We used a machine-learned model to estimate what the named method would give for every value below; these are not calculations or measurements. Some random noise has been added.

For the impurity-modified work of separation for the Au(001)-on-SnO2(100) (rutile structure) interface carrying 5.5 atoms/nm² of H (remark: not checked against measurements), the ML-r2SCAN value is 0.1 J/m2.
The entry for a single Sn atom replacing Si where Ti2AlN (MAX phase) meets Si(001) (remark: an idealized interface) records the ML-r2SCAN segregation energy (minimum dopant energy over interface sites minus its energy within the semiconductor) as about -0.71 eV.
Entry for Ta(110) on ZrN(001) (rock salt structure) with 0.43 ML of N where the two meet (remark: not checked against measurements): ML-r2SCAN relaxed separation energy per unit area = about 2.01 J/m².
For Ir(111)/Pt-ended delafossite-type PtCoO2(0001) with a sheet density of 1.0e15 Al atoms per cm² between film and substrate (remark: not checked against measurements), the ML-r2SCAN relaxed separation energy per unit area is 4.6 J/m2.
The ML-r2SCAN+rVV10 functional places the relaxed separation energy per unit area for a film of NiAl(110) on N-ended ε-TaN-type TaN(11-21) with 7.1 atoms/nm² of Si at the interface (remark: this method has passed no lab check, and failed one on pairs that react) at 2.8 J/m².
The neutral binding energy (referenced to the two isolated neutral defects, positive if pairing is favoured) obtained with ML-HSE06 for the nearest-neighbour configuration of Bi at a site normally held by O and the Fe_Zr substitutional defect in monoclinic ZrO2 is 4.0 eV.
At the ML-HSE06 level, the sequential binding energy (energy with which the preformed neutral cluster holds one further neutral interstitial) for the complex formed when the Li_i defect joins a monovacancy with two Be substituted in its first shell in silicon is 1.8 eV.
According to ML-r2SCAN, the interface segregation energy for Ga on the Si sublattice at the interface that Si(110) forms with Pt7Cu (remark: an idealized interface) equals about -0.9 eV.
The entry for the Au(111)/Ti-ended PbTiO3(100) (tetragonal perovskite structure) interface with S at a dose of 1.5e14 cm^-2 (remark: not checked against measurements) records the ML-r2SCAN relaxed separation work (lower of the values for leaving the impurity on the film or on the substrate) as about 0.1 J/m².
If you need the binding energy (energy released when two neutral defects form a neutral pair) for one C atom in an interstitial position and substitutional vanadium on the Ge site on neighbouring sites in SiGe, ordered as zinc blende (the real alloy is random), ML-HSE06 gives 2.9 eV.
For the binding energy for Pt substituting for Si and Sr on the Si sublattice in adjacent positions in the Si lattice (remark: all defects neutral), the ML-HSE06 value is 1.82 eV.
The ML-r2SCAN minimum segregation energy (interface minus semiconductor interior, at the most favourable site) for Se occupying one Si site at the ScRh3 (relaxed from COD 2310176)/Si(001) interface (remark: an idealized interface) is -1.6 eV.
Going by ML-HSE06, the pair binding energy (energy of the isolated neutral defects minus that of the neutral pair) for the nearest-neighbour configuration of the Ni-on-Al substitution and P at a site normally held by Al in zinc-blende AlAs should be 1.1 eV.
Result for an interstitial Na atom where TiSi meets SiGe(110) (remark: an idealized interface), ML-r2SCAN level, interface segregation energy (lowest-energy interface site minus semiconductor bulk site): -0.68 eV.
Question: For Fe(110)/Co-ended CoSi(111) (FeSi structure) with an amount of P equivalent to 1/4 ML between film and substrate (remark: not checked against measurements), what is the relaxed film-substrate work of separation in ML-r2SCAN? Answer: about 3.7 J/m2.
Entry for the Mo(110)/Pd-ended PdCoO2(0001) (delafossite structure) boundary decorated with B at an areal density of 7.3 nm^-2 (remark: not checked against measurements): ML-r2SCAN relaxed work of separation = about 4.8 J/m2.
In this work, the neutral binding energy (referenced to the two isolated neutral defects, positive if pairing is favoured) for Ge on a host lattice site in the first coordination shell of the Ti_Si substitutional defect in Si at the ML-HSE06 level is about 0.25 eV.
Entry for one Re atom in place of a host Ca atom and an extra Li atom between lattice sites side by side in CaF2: ML-HSE06 binding energy (separated minus paired, all defects neutral) = about 0.76 eV.
